ML-hybrid DFT (HSE06) gives NbRhAs2 (Pmn21, no. 31) an estimated band gap of 0.00 eV. ML-hybrid DFT (HSE06) gives ordered Al2Se0.5S2.5 (Imma, no. 74) an estimated band gap of 1.99 eV. ML-hybrid DFT (HSE06) predicts that Ge15H14Cl2 (P-1, no. 2) has an estimated band gap of 2.24 eV. ML-hybrid DFT (HSE06) predicts that PbZn2SiN4 (Pmn21, no. 31) has an estimated band gap of 1.64 eV. ML-hybrid DFT (HSE06) gives TiTeSe4 (P2/m, no. 10) an estimated band gap of 0.55 eV. ML-hybrid DFT (HSE06) predicts that Al2CoIrO6 (P21/c) has an estimated band gap of 1.67 eV. ML-hybrid DFT (HSE06) gives Ag2ZrS3 (C2/m) an estimated band gap of 1.83 eV. ML-hybrid DFT (HSE06) predicts that CdBr3Cl2 (P-1, no. 2) has an estimated band gap of 2.51 eV. ML-hybrid DFT (HSE06) gives C4H6I2ZnN2O2 (Pc, no. 7) an estimated band gap of 4.50 eV. ML-hybrid DFT (HSE06) gives C26H30N8Pd6S2 (P-1, no. 2) an estimated band gap of 2.84 eV. ML-GW (G₀W₀@r²SCAN) predicts that ScZn2GeOBr (R-3m, no. 166) has an estimated band gap of 0.77 eV. ML-hybrid DFT (HSE06) gives C9H10BF4ClO2 (P-1, no. 2) an estimated band gap of 4.51 eV.